Crystal & Symmetry & Theory & Result \\
\hline
La4Co3 & C2/m & ML-r²SCAN & visible transmittance T_vis at a film thickness of 10 nm 17 % \\
monoclinic Sr2Cu2Ga & No. 15 & ML-r²SCAN & ε2^inter(0.75 eV) 49 \\
AgMg(110)/FeB-type TiB(101) & - & ML-r2SCAN+rVV10 & interlayer distance at the interface 1.8 Å \\
tetragonal Ca2Cu3Mg4Sn & No. 115 & ML-r²SCAN & reflectance at 633 nm 74 % \\
monoclinic Rb2KTlF6 & No. 12 & ML-r²SCAN & splitting between the lowest and second-lowest conduction bands 3.7 eV \\
Zn2SbO4 & P21/c & ML-r²SCAN & zone-center wavenumber νLO of the highest longitudinal mode 695 cm-1 \\
trigonal NiAlVF6 & No. 149 & ML-r2SCAN+U & Debye temperature from the mean lattice vibrational frequency 612 K \\
monoclinic Hf2ScGa5CO11 & No. 10 & ML-r²SCAN & highest LO frequency of the IR-active modes 928 cm-1 \\
hexagonal Y3RuGa3Zr2 & No. 189 & ML-r²SCAN & universal anisotropy index A^U 0.6 \\
triclinic K7Ru(BF4)8 & No. 1 & ML-r²SCAN & largest local moment 0.9 μB \\
tetragonal LiYSc2S4 & No. 123 & ML-r²SCAN & ε2^inter(0.75 eV) 3.3 \\
trigonal Sc2CoRu3 & No. 164 & ML-r²SCAN & ε2^inter(5 eV) 12 \\